Compound	Space group	System	Method	Remark	Result
orthorhombic LaBi2	Cmmm, No. 65	-	ML-r²SCAN+rVV10	-	bulk modulus B 55 GPa
hexagonal AcCl3	P6_3/m, No. 176	Se_Cl defect	ML-HSE	further charges may be stable	charge-state transition level (0/−) referenced to the VBM 2.8 eV
Ca4AlP	P2/c	-	ML-r²SCAN	-	plasma frequency 1.3 eV
rhombohedral HgCdSeS	R3m, No. 160	Pr_Cd defect, at the chemical potential limit most favorable to the defect	ML-r²SCAN+rVV10 with HSE06 band edges	further charges may be stable	defect formation energy E^f for a mid-gap Fermi level 0.9 eV
KCl(100)/GeS(100) interface	-	-	ML-r²SCAN+rVV10	this method failed a lab check	ideal work of separation (W_sep) 0.3 J/m^2
monoclinic K6Mg2Zn5Cu4Te8S4	P2_1/m, No. 11	-	ML-HSE06 with spin-orbit coupling	-	estimated electronic band gap 1.8 eV
YNpN2	P63/mmc	-	ML-r²SCAN, quasi-harmonic to first order	-	mean linear thermal expansion coefficient at room temperature from r2SCAN 7 ppm/K
orthorhombic Ti6In3Ga15N26	Pnma, No. 62	(101) face	ML-r²SCAN	-	ionization potential 5.3 eV
tetragonal MnPt5Si	P4/mmm, No. 123	-	ML-r²SCAN	-	plasma frequency 5.2 eV
orthorhombic Nb3Te6I2Cl4	Pna2_1, No. 33	V_Nb defect	ML-HSE	further charges may be stable	charge-state transition level (0/−) referenced to the VBM 0.6 eV
face-centered tetragonal In	-	isolated Pd solute atom	ML-r²SCAN	-	enthalpy of solution from the pure element -0.5 eV
Ti3C2Cl2 contact to monolayer PdS2	-	-	ML-r²SCAN+rVV10	-	unrelaxed separation energy per unit area 0.2 J/m^2